These calculated values have been blurred a little, so none is exact

## baddeleyite-type HfO2, Ba–Nb complex (Ba_Hf–Nb_Hf)
approximate HSE06 results
remark: the host may rearrange around Ba_Hf–Nb_Hf(+2); a lower state of Ba_Hf–Nb_Hf(+2) may be missing; the host may rearrange around Ba_Hf–Nb_Hf(+1)
charge-state transition level (2+/+) referenced to the VBM: -0.06 eV